Note: every value here is a machine-learned estimate of the named method's result; none was calculated or measured. Some random noise has been added.

The segregation energy that estimated r2SCAN meta-GGA assigns to a single Cl interstitial at the plane of contact between MoN (rock salt) and Si(110) (remark: an idealized interface) is about -2.6 eV.
Q: What is the estimated r2SCAN meta-GGA interface segregation energy (referenced to the dopant inside the semiconductor, negative if the best interface site attracts it) for a single Be atom replacing Si placed at the WNi$_{4}$-on-Si(100) interface (remark: an idealized interface)? A: about -2.0 eV.
For the Mn interstitial at the interface between a-Si$_{0.9}$Ge$_{0.1}$O$_{2}$ and Si(100) (remark: an idealized interface; a learned potential made the glass), the estimated r2SCAN meta-GGA energy of segregation (dopant at the optimal interface site minus dopant in the semiconductor) is -1.22 eV.
Next is Be substituting for Si at the junction of CaAl$_{2}$ and Si(100) (remark: an idealized interface), where estimated r2SCAN meta-GGA puts the minimum segregation energy (interface minus semiconductor interior, at the most favourable site) at -1.4 eV.
This section concerns the Al-on-Si substitution sitting between the a-Ga$_{0.7}$La$_{0.3}$O$_{1.5}$ film and the Si(100) surface (remark: an idealized interface; a learned potential made the glass), whose interfacial segregation energy (energy at the preferred interface site, taking the semiconductor interior as zero) in estimated r2SCAN meta-GGA is about -1.0 eV.
The estimated r2SCAN meta-GGA number for the best-site segregation energy of an interface between Nb (bcc) and SiGe(100) containing Sb on the Si sublattice (remark: an idealized interface) is about -0.9 eV.
System: a single Au interstitial located at the Ge(100)/NiGa (CsCl type) boundary (remark: an idealized interface); functional: estimated r2SCAN meta-GGA; interfacial segregation energy: -2.4 eV.
The estimated r2SCAN meta-GGA functional places the interfacial segregation energy for the YC$_{2}$/Si(110) interface with Se on the Si sublattice (remark: an idealized interface) at about -2.8 eV.
At the estimated r2SCAN meta-GGA level, the segregation energy (minimum dopant energy over interface sites minus its energy within the semiconductor) for Se substituting for Si at the SiGe(100) face beneath a layer of Nb$_{5}$Si$_{3}$ (remark: an idealized interface) is about -2.4 eV.
In the case of one S atom in an interstitial position at the plane of contact between Cd and Si(111) (remark: an idealized interface), the interface segregation energy (referenced to the dopant inside the semiconductor, negative if the best interface site attracts it) from estimated r2SCAN meta-GGA is -3.09 eV.
Our estimated r2SCAN meta-GGA estimate of the best-site segregation energy (interface minus semiconductor interior) for an extra Ru atom between lattice sites at the interface of Hf$_{3}$Rh$_{5}$ on Ge(100) (remark: an idealized interface) is -3.3 eV.
In this work, the interfacial segregation energy for the P_Si substitutional defect at an interface site in the Ca$_{5}$Ge$_{3}$ (relaxed from COD 1525750)/Si(110) stack (remark: an idealized interface) at the estimated r2SCAN meta-GGA level is -0.90 eV.
Method: estimated r2SCAN meta-GGA; property: segregation energy per dopant atom; structure: an extra Li atom between lattice sites at the junction of a-Hf$_{2}$La$_{2}$O$_{7}$ and Si(100) (remark: an idealized interface; a learned potential made the glass); value: -2.1 eV.
In the case of a single Zn atom replacing Ge at an interface site in the ZrGe$_{2}$/Ge(110) stack (remark: an idealized interface), the interface segregation energy from estimated r2SCAN meta-GGA is about -0.6 eV.
Evaluating the dopant segregation energy (positive if the dopant prefers the semiconductor interior to every interface site) for Ag at an interstitial site at the junction of NbGe$_{2}$ and Si(111) (remark: an idealized interface) with estimated r2SCAN meta-GGA gives about -2.31 eV.
The predicted interface segregation energy (referenced to the dopant inside the semiconductor, negative if the best interface site attracts it) for an interstitial vanadium atom at the Si(100) face beneath a layer of ScB$_{12}$ (remark: an idealized interface), using estimated r2SCAN meta-GGA, is -3.0 eV.
Our estimated r2SCAN meta-GGA estimate of the dopant segregation energy for Pd at an interstitial site at an interface site in the TaSi$_{2}$ (CrSi2 type)/Ge(111) stack (remark: an idealized interface) is -2.2 eV.
Result for In substituting for Si at the Si(111) face beneath a layer of Yb$_{3}$Ge$_{5}$ (AlB2 type with ordered vacancies) (remark: an idealized interface), estimated r2SCAN meta-GGA level, bulk-to-interface transfer energy (dopant energy at the best interface site minus that in the semiconductor): -0.9 eV.
